Surrogate-model predictions

compound & symmetry & system & method & migration barrier [eV] \\
\hline
GaInAs2 & P-4m2 & Co_i diffusion, ordered zinc-blende, charge state +2 & ML-estimated HSE06 & 0.52 \\
Ge & Fd-3m & Na migration by the vacancy mechanism, diamond-cubic, on Ge's site, paired with a vacancy of Ge, charge +1 & ML-r2SCAN & 1.54 \\